Estimates for ideal, clean interfaces

ML-predicted r2SCAN+rVV10 predicts that a film of Be(0001) on HfO$_2$(101) (tetragonal zirconia structure) (remark: this method failed a lab check: a work of adhesion's change between two substrates) has a work of separation of 1.2 J/m². ML-predicted r2SCAN+rVV10 predicts that a film of MoSi$_2$(001) on Sc$_2$Si$_2$O$_7$(010) (remark: this method failed a lab check: work of separation) has a work of separation of 1.7 J/m². ML-predicted r2SCAN+rVV10 gives a film of PrPt$_2$(110) on Ho$_2$O$_3$(110) (remark: this method failed a lab check: work of separation) a work of separation of 1.9 J/m². ML-predicted r2SCAN+rVV10 predicts that a film of Ti$_5$Se$_4$(100) on ZnV$_2$O$_6$(001) (remark: this method failed a lab check: work of separation) has a work of separation of 0.9 J/m². ML-predicted r2SCAN+rVV10 predicts that a film of PtSn(10$\bar{1}$1) on V(110) has a work of separation of 3.7 J/m². ML-predicted r2SCAN+rVV10 predicts that I-42d CuInS2(110) on P21/m TiS3(10-1) has a work of separation of 0.3 J/m². ML-predicted r2SCAN+rVV10 gives a film of NdTe(100) on BAsO$_4$(100) (remark: this method failed a lab check: work of separation) a work of separation of 1.5 J/m². ML-predicted r2SCAN+rVV10 predicts that Fm-3m CoSi2(111) on R-3m PtCoO2(0001) has a work of separation of 5.6 J/m².